Machine-learning estimates:

Formula  Space group  System  Method  Remark  Result
ScH<sub>2</sub>–Si (111) interface  -  -  ML-r2SCAN with HSE06 band edges  this method failed a lab check  hole Schottky barrier 0.89 eV
Au2 Si1 Te3  Cc  temp. 300 K  ML-r2SCAN+rVV10  -  C<sub>V</sub> 1.37 MJ/(m³ K)
Ba2 F20 Re1 Sc3  P1  -  ML-r2SCAN  -  highest magnetic moment on any atom 0.88 μB
Al4Cu4B2SeO12  P-1  -  ML-r2SCAN shifted to the HSE06 gap  -  α<sub>direct</sub> at λ = 589 nm 0.0 per μm